# Output of a DFT surrogate for real and hypothetical materials (not calculations)

ML-r2SCAN run on YTh7Ru6 [P-3m1] finished: ε_2^inter(2 eV) = 23.6
ML-r2SCAN run on Ba3Pa2O7 [I4/mmm] finished: ε_2^inter(2 eV) = 0.79
ML-r2SCAN run on Zn2Rh3Mg3Si [No. 189] finished: ε_2^inter(2 eV) = 18.1
ML-r2SCAN run on La6Ag2Ge3Pd7Au6 [No. 107] finished: ε_2^inter(2 eV) = 13.2